| Crystal | Symmetry | Theory | Result |
|---|---|---|---|
| Cd3In8Ga6Se2S18 | I-4, tetragonal | ML-r2SCAN | clamped-ion dielectric permittivity ε(∞) 6.49 |
| CsNaF2 | Cmcm | ML-HSE06 | clamped-ion dielectric permittivity ε(∞) 2.11 |
| RbBaBiF6 | Cm | ML-HSE06 | clamped-ion dielectric permittivity ε(∞) 2.45 |
| Mg5MnAlGa3Se3S7 | Ibca, orthorhombic | ML-r2SCAN | high-frequency dielectric constant ε_∞ (r2SCAN) 6.60 |